According to ML-RPBE, a Na2CuAs(0001) slab in P6_3/mmc, hexagonal has a S adsorption energy (RPBE) of -0.76 eV.